Task: estimate the ML-r2SCAN with HSE06's shift result for non-crystalline Se38Si25Nb20S17 (remark: a learned potential made the glass; this method failed a lab check).
Answer: estimated Tauc gap 1.79 eV